Compound, Theory, Remark, ΔE_form [eV per atom]
amorphous Se₄₄As₂₂Ge₁₇S₁₇, ML-r2SCAN+D3, a learned potential made the glass, -0.1
"amorphous MgO–SiO₂–Ta₂O₅–Y₂O₃ (48.8 mol% MgO, 34.9 mol% SiO₂, 10.5 mol% Ta₂O₅, 5.8 mol% Y₂O₃)", ML-r2SCAN meta-GGA, a learned potential made the glass, -3.0
amorphous Ge₃₉S₃₈Si₂₃, ML-r2SCAN+D3, a learned potential made the glass, -0.2
amorphous Si₀.₅₃La₀.₄₇O₁.₅₄N₀.₁₅, ML-r2SCAN meta-GGA, a learned potential made the glass, -3.2
"amorphous Al₂O₃–SiO₂–Y₂O₃ (35.7 mol% Al₂O₃, 57.1 mol% SiO₂, 7.1 mol% Y₂O₃)", ML-r2SCAN meta-GGA, a learned potential made the glass, -3.1
amorphous Se₅₆Te₂₀Sb₁₃S₁₁, ML-r2SCAN+D3, a learned potential made the glass, 0.0
amorphous La34Mg30Si23Ti13 oxynitride with 23% N, ML-r2SCAN meta-GGA, a learned potential made the glass, -2.8
amorphous S₅₇As₃₆Sb₇, ML-r2SCAN+D3, a learned potential made the glass, -0.1